Surrogate-model predictions for real and hypothetical materials (not simulated directly):

At the ML-DFT (r2SCAN) level, the (110) RhPt2Al3 surface [#123] shows a surface energy of 1.33 J/m2.
At the ML-DFT (r2SCAN) level, the (100) TeO3 surface [#227] shows a surface energy of 1.04 J/m2.
According to ML-DFT (r2SCAN), the (11-20) V2B5 surface [#191] has a surface energy of 2.94 J/m2.
According to ML-r2SCAN+rVV10, the (0001) surface of Mg3As2 [P-3m1] has a surface energy of 0.72 J/m2.